Calculated results with some random noise added

At the approximate HSE06 level, vacancy-assisted diffusion of substitutional Ge on Si sites in silicon (charge state 0) shows a migration barrier (in all three dimensions) of 0.44 eV.

At the approximate r2SCAN level, Bᵢ migration in α-quartz germanium dioxide (charge state +3) (remark: r2SCAN's barrier changed by +0.32 eV from the smaller supercell to the larger, so it may not be converged in the cell's size) shows a migration barrier (along [0 0 1]) of 0.87 eV.

According to approximate r2SCAN, Laᵢ migration in polar orthorhombic hafnium oxide (charge state +3) (remark: In r2SCAN a form with the displaced host atom further from the guest, or the host further rearranged, lies up to 0.3 eV below the lowest compact form; The r2SCAN search in 96 sites also met a path whose top is at only about 2.9 eV) has a migration barrier (along [0 0 1]) of 3.65 eV.

At the approximate HSE06 level, Pᵢ migration in zinc telluride (charge state +1) shows a migration barrier (in all three dimensions) of 0.56 eV.

According to approximate r2SCAN, Zn migration by the interstitial mechanism in Al2O3 (space group C2/m) (θ-phase, charge +2) has a migration barrier (along [0 1 0]) of 1.31 eV.

At the approximate r2SCAN level, vacancy-assisted diffusion of substitutional Re on Zr sites in rock-salt zirconium nitride (remark: The lowest form has the vacancy as far from the guest as the definition allows, so they may repel, and be kept together only by the definition) shows a migration barrier (in all three dimensions) of 3.07 eV.

At the approximate r2SCAN level, C migration by the interstitial mechanism in HfZrO4 (space group Pc) (ordered ferroelectric, charge -2) shows a migration barrier (along [1 0 0]) of 1.42 eV.

At the approximate r2SCAN level, Bᵢ migration in ordered zinc-blende SiGe (charge state -1) shows a migration barrier (in all three dimensions) of 0.84 eV.

At the approximate r2SCAN level, Cᵢ migration in zircon-type hafnium silicate (charge state +4) shows a migration barrier (along [0 0 1]) of 1.8 eV.

According to approximate r2SCAN, Zrᵢ migration in gallium nitride (charge state +2) has a migration barrier (within the (0 0 1) plane) of 2.06 eV.

At the approximate HSE06 level, vacancy-assisted diffusion of substitutional Zn on Be sites in wurtzite beryllium oxide (charge state -2) shows a migration barrier (within the (0 0 1) plane) of 1.86 eV.

At the approximate r2SCAN level, F migration by the vacancy mechanism in BN (space group P63/mmc) (hexagonal, on N's site, paired with a vacancy of N, charge +3) (remark: r2SCAN's barrier changed by -0.39 eV from the smaller supercell to the larger, so it may not be converged in the cell's size; The guest and the vacancy have formal charges of one sign, so they may repel, and be kept together only by the definition; At the highest saddle the closed shell isn't the lowest electronic state) shows a migration barrier (in all three dimensions) of 3.84 eV.

According to approximate r2SCAN, Geᵢ migration in cuprite cuprous oxide (charge state +2) has a migration barrier (in all three dimensions) of 0.57 eV.

According to approximate HSE06, S migration by the interstitial mechanism in LaAlO3 (space group R-3c) (rhombohedral, charge -2) has a migration barrier (in all three dimensions) of 2.42 eV.

At the approximate r2SCAN level, vacancy-assisted diffusion of substitutional Mo on Ir sites in iridium shows a migration barrier (in all three dimensions) of 2.77 eV.

According to approximate r2SCAN, Niᵢ migration in zinc-blende boron arsenide (charge state 0) has a migration barrier (in all three dimensions) of 1.07 eV.

According to approximate r2SCAN, Geᵢ migration in bulk 2H-tungsten disulfide (charge state +2) (remark: r2SCAN's barrier changed by -0.18 eV from the smaller supercell to the larger, so it may not be converged in the cell's size) has a migration barrier (within the (0 0 1) plane) of 1.14 eV.

According to approximate r2SCAN, interstitial vanadium diffusion in diamond-cubic carbon (charge state 0, unpaired electrons: 1) has a migration barrier (in all three dimensions) of 2.29 eV.

At the approximate r2SCAN level, Sb migration by the interstitial mechanism in ZrO2 (space group P21/c) (monoclinic, charge +5) (remark: r2SCAN's barrier changed by -0.31 eV from the smaller supercell to the larger, so it may not be converged in the cell's size) shows a migration barrier (along [1 0 1]) of 1.98 eV.

According to approximate r2SCAN, Inᵢ migration in cadmium telluride (charge state +1) has a migration barrier (in all three dimensions) of 0.55 eV.